Estimated by a model fitted to DFT

When the Fm-3m PtIn2 (110)/P-6m2 tungsten carbide (10-10) interface is calculated with ML-predicted r2SCAN+rVV10, the work of separation is 2.46 J/m².
We ran ML-predicted r2SCAN+rVV10 on the P63/mcm Ta5N6 (0001)/Pnma iron carbide (010) interface and found that its work of separation is 3.3 J/m².
When the P-3m1 zirconium disulfide (0001)/P21/c Ba2Bi2O5 (011) interface is calculated with ML-predicted r2SCAN+rVV10, the work of separation is 0.4 J/m².
When the P63/mmc technetium (0001)/P4132 Nb3Al2C (100) interface is calculated with ML-predicted r2SCAN+rVV10, the work of separation is 4.47 J/m².